README: all listed values are machine-learned estimates of what the stated method would give and should not be cited as calculations or measurements. Some random noise has been added.

For a system consisting of the Y(0001)/anti-CdI2-type Ta₂C(011̄1) junction incorporating 0.83 ML of B (remark: not checked against measurements), the ML-r2SCAN work of adhesion (energy per area to part the interface into relaxed surfaces, leaving the impurity where the energy is lower) is 3.6 J/m2.
The complex binding energy for neutral defects (positive = bound) obtained with ML-HSE06 for the Ni_Ge-W_Ge complex in α-Ge is 0.61 eV.
In the case of an overlayer of TiN(001) on BaO-terminated cubic perovskite-type BaTiO₃(001) with 2.5e14 atoms/cm² of N at the buried interface (remark: not checked against measurements), the work of separation (relaxed, with the impurity staying on whichever surface gives the lower energy) from ML-r2SCAN is about 0.57 J/m2.
ML-r2SCAN predicts the interfacial segregation energy (energy at the preferred interface site, taking the semiconductor interior as zero) for Au at an interstitial site at the BaGe₆ (relaxed from COD 4341768)/Si(001) interface (remark: an idealized interface) to be -3.26 eV.
The ML-r2SCAN functional places the segregation energy (dopant energy at the best interface site minus that inside the semiconductor) for the TiGe₂/Si(111) heterointerface hosting a single Zn interstitial (remark: an idealized interface) at -2.04 eV.
Next is Ni on B's site next to interstitial Ru in cubic BAs (F-43m), where ML-HSE06 puts the binding energy (positive if they attract) (between neutral defects) at about 1.65 eV.
For the interfacial segregation energy (energy at the preferred interface site, taking the semiconductor interior as zero) for Pt at an interstitial site at the In₀.₉P₀.₁O₁.₆/Si(001) interface (remark: an idealized interface; a learned potential made the glass), the ML-r2SCAN value is -0.7 eV.
At the ML-r2SCAN level, the segregation energy (energy change on moving the dopant from inside the semiconductor to its most stable interface site) for the Bi_Si substitutional defect at the interface between Ga and Si(110) (remark: an idealized interface) is -1.3 eV.
Density functional theory with ML-HSE06 puts the Eb (positive means attraction) for neutral pair from neutral constituents for the Mn–Zn complex (Mn_Ge–Znᵢ) in zinc blende Si₀.₅Ge₀.₅ (ordered alloy phase) at about 2.3 eV.
The short answer is that the ML-HSE06 binding energy (positive if they attract) (between neutral defects) for Zr on Ge's site next to interstitial C in zinc-blende SiGe (F-43m, an ordered alloy) is 2.6 eV.
With the ML-r2SCAN+rVV10 functional, the relaxed separation work for Tl(0001) deposited over 10.9 atoms/nm² of S on ζ-Fe2N-type Mo₂C(110) (remark: this method has passed no lab check, and failed one on pairs that react) works out to 1.1 J/m2.
Method: ML-HSE06; property: Eb (> 0 is attractive) for neutral pair from neutral constituents; structure: Cd on Y's site next to interstitial Ta in cubic Y2O3 (Ia-3); value: about 5.8 eV.
The ML-r2SCAN+rVV10 relaxed work of separation (cost per unit area of detaching the film, with the impurity on the more favourable face) for Ag(111) deposited over Mg at 2/3 monolayer coverage on fluorite-type CoSi₂(111) (remark: this method has passed no lab check, and failed one on pairs that react) is 2.72 J/m2.
Turning to Ta(110) on rhombohedral trifluoride-type AlF₃(101̄0) with an amount of Cr equivalent to 0.50 ML trapped beneath the film (remark: this method failed a lab check: a work of adhesion's change between two substrates), the ML-r2SCAN+rVV10 impurity-modified work of separation amounts to about 1.16 J/m2.
